ML-PBEsol+U predicts that Mg6MnVO8 [No. 31] has a highest transverse thin-film piezoelectric coefficient e31,f of 0.7 C m⁻². ML-r²SCAN predicts that TiTa5Re4 [No. 123] has a percentage of solar radiation absorbed by an opaque slab of 41 %. ML-r²SCAN predicts that La2YCoNi3Ag6 [No. 191] has a total DOS at the Fermi energy of 0.51 per eV per atom. ML-r²SCAN predicts that Sr2NiGa5Si [No. 63] has a mean imaginary part of the interband dielectric function from 800 to 2500 nm of 38. ML-HSE06 with spin–orbit coupling gives the Ge/Al0.125Ga0.875As0.625Sb0.375 interface on GaAs(001) a predicted band gap Eg of the second layer of 1.0 eV. ML-r²SCAN+rVV10 predicts that Bi6SrTe10 [No. 166] has a 12 component of the elastic stiffness tensor in Voigt notation of 18 GPa. ML-r²SCAN shifted to the HSE06 gap with spin–orbit coupling predicts that Li4ThU2PbO12 [P1] has an ideal solar cell efficiency for a 0.5 μm thick absorber with direct absorption only of 2 %. ML-r²SCAN+rVV10 predicts that SrLaZr3Al3Sb8Pt8 [No. 123] has a K/G of 2.4.